crystal & space group & system & method & ionization potential [eV] \\
\hline
MoNS$_2$F$_5$(110) slab & P$\bar{1}$, triclinic & - & ML-r2SCAN+rVV10 & 7.12 \\
sodium magnesium aluminum fluoride Na$_5$Mg$_2$AlF$_{12}$ & I$\bar{4}$3m, cubic & (110) surface plane & ML-r2SCAN+U & 7.76 \\
La$_4$O$_4$TeSe(01$\bar{1}$2) slab & P$\bar{3}$m1, trigonal & - & ML-r2SCAN meta-GGA & 3.81 \\
lead(IV) sulfide (PbS$_2$) & Pa$\bar{3}$, cubic & (100) surface plane & ML-r2SCAN meta-GGA & 4.56 \\
zinc ruthenium tantalum oxide ZnRuTaO$_6$ & P4$_2$nm, tetragonal & (210) surface plane & ML-r2SCAN meta-GGA & 6.61 \\
Hf$_3$TeO$_8$(21$\bar{1}$) slab & P2$_1$/c, monoclinic & - & ML-r2SCAN meta-GGA & 6.33 \\
NiAs$_2$F$_{12}$(112) slab & P$\bar{1}$, triclinic & - & ML-r2SCAN+U & 10.27 \\
bismuth yttrium oxide BiYO$_3$ & R$\bar{3}$c, rhombohedral & (11$\bar{2}$0) surface plane & ML-r2SCAN+rVV10 & 5.29 \\
BaSe$_3$O$_7$(011) slab & P2$_1$/c, monoclinic & - & ML-r2SCAN meta-GGA & 6.47 \\
silver tungsten oxide Ag$_4$WO$_5$ & I$\bar{4}$, tetragonal & (112) surface plane & ML-r2SCAN meta-GGA & 5.78 \\
gadolinium iodide (GdI$_3$) & C2/m, monoclinic & (101) surface plane & ML-r2SCAN+rVV10 & 6.75 \\
ZnMg$_2$Si$_2$O$_7$(101) slab & P$\bar{4}$2$_1$m, tetragonal & - & ML-r2SCAN meta-GGA & 6.77 \\